ML-r²SCAN with HSE06 band edges predicts that O(i) in Rb2BO3 [P6_3/mmc] (in the growth that favours it most) (remark: further charges may be stable) has a formation energy with Fermi level in mid gap of 1.48 eV. ML-r²SCAN+rVV10 with HSE06 band edges gives As(C) in C7H12N2O3 [Imm2] (in the growth that favours it most) (remark: further charges may be stable) a formation energy with Fermi level in mid gap of 2.51 eV. ML-r²SCAN+rVV10 with HSE06 band edges predicts that Sc(Mg) in MgTe (magnesium telluride) [P6_3/mmc] (in the growth that favours it most) (remark: further charges may be stable) has a formation energy with Fermi level in mid gap of -0.55 eV. ML-r²SCAN+rVV10 with HSE06 band edges gives Li on Cd's site in Rb2CdCl4 [I4/mmm] (in the growth that favours it most) (remark: further charges may be stable) a formation energy with Fermi level in mid gap of 0.17 eV. ML-r²SCAN with HSE06 band edges gives Zr(Ta) in Ta2O5 (tantalum pentoxide) [C2/c] (in the growth that favours it most) (remark: further charges may be stable) a formation energy with Fermi level in mid gap of 0.51 eV. ML-r²SCAN with HSE06 band edges gives N(i) in Hf2N2Se [P6_3/mmc] (in the growth that favours it most) (remark: further charges may be stable) a formation energy with Fermi level in mid gap of 4.35 eV. an ML model of the study of a defect (r²SCAN+rVV10, against HSE06's band edges) gives Sn(Sb) in Al3GaSb4 [P-43m] (remark: further charges may be stable) a defect's formation energy in mid-gap, under the growth that favours it of 0.60 eV. ML-r²SCAN with HSE06 band edges gives Cr(Ga) in Ga3O7P [R3m] (in the growth that favours it most) (remark: further charges may be stable) a formation energy with Fermi level in mid gap of 0.42 eV.